Estimates, from a fitted model

# ML-estimated bulk modulus [GPa]; ML-estimated atomic volume [Å³ per atom]
V0.194Nb0.776Si2, 182, 14.18
V0.97Mg0.03As2, 135, 16.00
La6Nb2S3O11, 101, 16.59
Bi2RuTb6 (space group P-62m, no. 189), 63, 27.6
Ba2NiO3, 83, 17.23
BaC2(OAs)2, 23.8, 19.79
Na2NiWO4Cl2, 39.9, 16.81
AgSb, 58, 23.0